Surrogate-model predictions

Q: What does estimated hybrid DFT (HSE06) give for Cd on Hf's site next to interstitial Fe in monoclinic HfO2 (P21/c)?
A: The binding energy Eb (positive = bound) for Cd_Hf (q = -2) + Fe_i (q = +3) ⇌ (Cd_Hf-Fe_i) (q = +1) is 2.28 eV.